AuSb₂ (space group P3̄m1) by ML-r²SCAN+rVV10 -> vm 1.81 km s⁻¹
Hf₄Ni₂N (space group P6₃mc) by ML-DFT (r2SCAN) -> vm 2.74 km s⁻¹
Dy2Cr2Ge3 (space group C2/m) by ML-DFT (r2SCAN) -> vm 3.03 km s⁻¹
Ca₂Sc₂FeAl₃ (space group P4/mmm) by ML-DFT (r2SCAN) -> vm 3.74 km s⁻¹
BaMnV₂O₇ (space group P1̄) by ML-r²SCAN+U -> vm 2.82 km s⁻¹
NbSbO5 (space group C2/c) by ML-DFT (r2SCAN) -> vm 4.78 km s⁻¹
Sr₂La₂O₅ (space group P2₁/m) by ML-DFT (r2SCAN) -> vm 2.92 km s⁻¹
BaAu₃In (space group P4/nmm) by ML-DFT (r2SCAN) -> vm 1.39 km s⁻¹
ScCoSeO6 (space group P312) by ML-r²SCAN+U -> vm 5.13 km s⁻¹
Y₃Sn₇ (space group Cmmm) by ML-DFT (r2SCAN) -> vm 2.40 km s⁻¹
Ba₄FeMn₂O₉ (space group P1) by ML-r²SCAN+U -> vm 3.20 km s⁻¹
Sc₃Hf₄Ti (space group P4/mmm) by ML-DFT (r2SCAN) -> vm 2.58 km s⁻¹
TaNi12Si3 (space group C2/c) by ML-DFT (r2SCAN) -> vm 3.65 km s⁻¹
In₆Ag₆Bi₂Pd₂O₁₉ (space group C2) by ML-DFT (r2SCAN) -> vm 2.25 km s⁻¹
Ti₅In₄Ga (space group P4/mmm) by ML-DFT (r2SCAN) -> vm 3.34 km s⁻¹
ZrGaOsP₂ (space group I4̄m2) by ML-DFT (r2SCAN) -> vm 3.13 km s⁻¹
Y₄Pd₃Pb (space group Pm) by ML-DFT (r2SCAN) -> vm 2.00 km s⁻¹
SrGa₇Bi₂ (space group P3̄m1) by ML-DFT (r2SCAN) -> vm 1.61 km s⁻¹
Y₂PtO₆ (space group P2₁/c) by ML-DFT (r2SCAN) -> vm 2.76 km s⁻¹
TiMnO4 (space group P2/c) by ML-r²SCAN+U -> vm 5.45 km s⁻¹
Zr6Os7Al16 (space group Fm-3m) by ML-DFT (r2SCAN) -> vm 3.52 km s⁻¹
Ga2CrWO6 (space group I4/mmm) by ML-r²SCAN+U -> vm 3.62 km s⁻¹
Ag₂Ir₃P (space group P6₃/mmc) by ML-DFT (r2SCAN) -> vm 2.44 km s⁻¹
La₃NO₃ (space group Pnma) by ML-DFT (r2SCAN) -> vm 2.73 km s⁻¹
CuAsSe₂ (space group Pnma) by ML-r²SCAN+rVV10 -> vm 2.18 km s⁻¹
Mg₄InAu₂ (space group R3̄m) by ML-DFT (r2SCAN) -> vm 1.96 km s⁻¹
C₂₄H₃₈Cu₄Cl₆N₄O₄ (space group P1̄) by ML-r²SCAN+rVV10 -> vm 1.93 km s⁻¹
Ni2Ru (space group Cmcm) by ML-DFT (r2SCAN) -> vm 3.62 km s⁻¹
Hf3SiTa (space group Cmcm) by ML-DFT (r2SCAN) -> vm 2.61 km s⁻¹
Ti₂Al₃ (space group P4/m) by ML-DFT (r2SCAN) -> vm 5.33 km s⁻¹
La₄GaTe₃ (space group Cmmm) by ML-r²SCAN+rVV10 -> vm 2.40 km s⁻¹
CuB2PtRh2W8 (space group P21/m) by ML-DFT (r2SCAN) -> vm 3.26 km s⁻¹